Values estimated by a neural network for materials that may not exist (not calculations):

## Ba4Ag5Pt2 in P2/m
ML-DFT-r2SCAN results
atomisation energy per atom: 3.5 eV atom⁻¹

## C14H15ClNb5 in P1
ML-r2SCAN with spin–orbit coupling results
conduction-electron spin splitting: 1 meV

## CsV3O8 in P2_1/m
ML-DFT-r2SCAN results
elastic stiffness constant C11: 81 GPa

## LuTaO4(11-1) on top of CaS(100), fit 2
ML-r2SCAN+rVV10 results
shortest film–substrate distance: 2.3 angstrom